Within ML-DFT-r2SCAN, LuCu4Ga (0 1 0) (Imm2) is found to have a surface energy per unit area of 1.6 J/m².
Within ML-r2SCAN+rVV10, the (10-10) surface of Hf3SeTe5 (P31m) is found to have a surface energy per unit area of 0.6 J/m².